# Properties predicted by machine learning for possibly hypothetical materials (not calculations)

[ML-DFT (r2SCAN)] Y6SnAs2Te3 (space group C2/m, #12): formation energy = -1.60 eV per atom
[ML-DFT (r2SCAN)] Rb2Ga2Sb2O (space group C2/m): formation energy = -0.88 eV per atom
[ML-r²SCAN with HSE06 band edges] PdGa5 on GaN(0001) (remark: this method failed a lab check): electron barrier = 1.03 eV
[ML-r²SCAN+rVV10 with HSE06 band edges] Fm-3m CaF2(111) on Cmc21 Ge2ON2(110): valence offset (film less substrate) = -2.91 eV
[ML-r²SCAN+rVV10 with HSE06 band edges] ErAuSn(100)/BP(110) heterojunction (remark: 4f levels left out): valence offset (film less substrate) = 0.90 eV
[ML-r²SCAN with HSE06's shift] amorphous Mg51La49 oxide (remark: a learned potential made the glass; this method failed a lab check): predicted Tauc gap = 4.96 eV
[ML-hybrid DFT (HSE06)] O5C2 (space group C2, #5): predicted band gap = 4.49 eV
[ML-r²SCAN+U] Nd2MnO4 (space group I4/mmm, #139): formation energy = -3.15 eV per atom